* Sr2MgGe2O7 [P-421m], Dy on Sr's site, in the growth that favours it most: ML-r²SCAN with HSE06 band edges (remark: further charges may be stable) formation energy with Fermi level in mid gap -0.12 eV
* CdZn3Se4 [P-43m, No. 215], Na substituting for Zn, in the growth regime where the defect forms most readily: ML-r²SCAN with HSE06 band edges (remark: further charges may be stable) formation energy with Fermi level in mid gap 0.54 eV
* Li2HfWO6 [Pc, No. 7], Er substituting for W, in the growth regime where the defect forms most readily: ML-r²SCAN with HSE06 band edges (remark: further charges may be stable) formation energy with Fermi level in mid gap 3.06 eV
* Bi6HfO8(TaO4)2 [C2, No. 5], native O interstitial, in the growth regime where the defect forms most readily: ML-r²SCAN with HSE06 band edges (remark: further charges may be stable) formation energy with Fermi level in mid gap 0.79 eV
* YZnAlSe4 [Imma, No. 74], F substituting for Se, in the growth regime where the defect forms most readily: ML-r²SCAN+rVV10 with HSE06 band edges (remark: further charges may be stable) formation energy with Fermi level in mid gap 0.13 eV
* Sc2GaAlO6 [P21/c], interstitial F: an ML model of the study of a defect (r²SCAN, against HSE06's band edges) (remark: further charges may be stable) defect's formation energy in mid-gap, under the growth that favours it 4.06 eV
* AgZnPS4 [Pna2_1, No. 33], H in an interstitial position, in the growth regime where the defect forms most readily: ML-r²SCAN with HSE06 band edges (remark: further charges may be stable) formation energy with Fermi level in mid gap 1.75 eV
* Lu2WO6 [P2_12_12_1, No. 19], Sb substituting for W, in the growth regime where the defect forms most readily: ML-r²SCAN with HSE06 band edges (remark: further charges may be stable) formation energy with Fermi level in mid gap 0.37 eV
* BPO4 [I-4, No. 82], native O interstitial, in the growth regime where the defect forms most readily: ML-r²SCAN with HSE06 band edges (remark: further charges may be stable) formation energy with Fermi level in mid gap 3.85 eV
* MgZnSe2 [P-4m2, No. 115], missing Mg atom, in the growth regime where the defect forms most readily: ML-r²SCAN+rVV10 with HSE06 band edges (remark: further charges may be stable) formation energy with Fermi level in mid gap 1.52 eV
* La3Ga5O12 [Ia-3d, No. 230], Li in an interstitial position: an ML model of the study of a defect (r²SCAN, against HSE06's band edges, with one trapped carrier's self-interaction removed) (remark: further charges may be stable) defect's formation energy in mid-gap, under the growth that favours it 0.29 eV
* La5Ge2O8(SeO3)3F [P-1, No. 2], missing O atom, in the growth regime where the defect forms most readily: ML-r²SCAN with HSE06 band edges (remark: further charges may be stable) formation energy with Fermi level in mid gap 1.44 eV
* SnS2 [P-3m1, No. 164], Cl substituting for S, in the growth regime where the defect forms most readily: ML-r²SCAN+rVV10 with HSE06 band edges (remark: further charges may be stable) formation energy with Fermi level in mid gap -0.03 eV
* Cs9Sc2Mo7O30 [P2/m, No. 10], native O interstitial, in the growth regime where the defect forms most readily: ML-r²SCAN with HSE06 band edges (remark: further charges may be stable) formation energy with Fermi level in mid gap 1.53 eV
* MgBeSc2O5 [P4_32_12, No. 96], missing Mg atom, in the growth regime where the defect forms most readily: ML-r²SCAN with HSE06 band edges (remark: further charges may be stable) formation energy with Fermi level in mid gap 1.06 eV
* BaTaF7 [Pa-3], K on Ba's site, in the growth that favours it most: ML-r²SCAN with HSE06 band edges (remark: further charges may be stable) formation energy with Fermi level in mid gap -0.60 eV
* NiGeS3 [C2/m, No. 12], antisite Ge on the S sublattice, in the growth regime where the defect forms most readily: ML-r²SCAN+rVV10 with HSE06 band edges (remark: further charges may be stable) formation energy with Fermi level in mid gap 2.15 eV
* Sr3Si2As4 [C2/c, No. 15], Zr substituting for As, in the growth regime where the defect forms most readily: ML-r²SCAN+rVV10 with HSE06 band edges (remark: further charges may be stable) formation energy with Fermi level in mid gap 3.19 eV
* Ag2GeS3 [P2_1/c, No. 14], P in an interstitial position, in the growth regime where the defect forms most readily: ML-r²SCAN with HSE06 band edges (remark: further charges may be stable) formation energy with Fermi level in mid gap 1.69 eV
* AlZn3AgSeS6 [Pna2_1, No. 33], missing Zn atom, in the growth regime where the defect forms most readily: ML-r²SCAN with HSE06 band edges (remark: further charges may be stable) formation energy with Fermi level in mid gap 0.63 eV
* Ga27As26N [P1, No. 1], C substituting for As, in the growth regime where the defect forms most readily: ML-r²SCAN with HSE06 band edges (remark: further charges may be stable) formation energy with Fermi level in mid gap 1.43 eV
* MgSiAs2 [I-42d, No. 122], Li substituting for Mg, in the growth regime where the defect forms most readily: ML-r²SCAN with HSE06 band edges (remark: further charges may be stable) formation energy with Fermi level in mid gap 0.38 eV
* Zn2CdGeSe2S2 [P1], F on Se's site, in the growth that favours it most: ML-r²SCAN with HSE06 band edges (remark: further charges may be stable) formation energy with Fermi level in mid gap 1.21 eV
* CaSiO3 [C2/c], interstitial H: an ML model of the study of a defect (r²SCAN, against HSE06's band edges) (remark: further charges may be stable) defect's formation energy in mid-gap, under the growth that favours it 1.10 eV
* KNdS2 [R-3m, No. 166], Ba substituting for K, in the growth regime where the defect forms most readily: ML-r²SCAN+rVV10 with HSE06 band edges (remark: further charges may be stable) formation energy with Fermi level in mid gap -1.08 eV
* In6MoO12 [R-3, No. 148], Sn substituting for In: an ML model of the study of a defect (r²SCAN, against HSE06's band edges) (remark: further charges may be stable) defect's formation energy in mid-gap, under the growth that favours it -0.97 eV
* In2S3 [I4_1/amd, No. 141], Fe substituting for In, in the growth regime where the defect forms most readily: ML-r²SCAN with HSE06 band edges (remark: further charges may be stable) formation energy with Fermi level in mid gap 0.56 eV
* Ca3(PO4)2 [R-3m, No. 166], H in an interstitial position, in the growth regime where the defect forms most readily: ML-r²SCAN with HSE06 band edges (remark: further charges may be stable) formation energy with Fermi level in mid gap 1.93 eV
* Ba(AsF6)2 [P1, No. 1], Se substituting for As, in the growth regime where the defect forms most readily: ML-r²SCAN+rVV10 with HSE06 band edges (remark: further charges may be stable) formation energy with Fermi level in mid gap 0.75 eV
* MgB2C2 [Cmce, No. 64], Sm substituting for Mg, in the growth regime where the defect forms most readily: ML-r²SCAN with HSE06 band edges (remark: further charges may be stable) formation energy with Fermi level in mid gap 0.75 eV
* BaO [Fm-3m, No. 225], H in an interstitial position, in the growth regime where the defect forms most readily: ML-r²SCAN with HSE06 band edges (remark: further charges may be stable) formation energy with Fermi level in mid gap 0.43 eV
* In3AlSb4 [P1, No. 1], antisite Al on the In sublattice, in the growth regime where the defect forms most readily: ML-r²SCAN+rVV10 with HSE06 band edges (remark: further charges may be stable) formation energy with Fermi level in mid gap 0.01 eV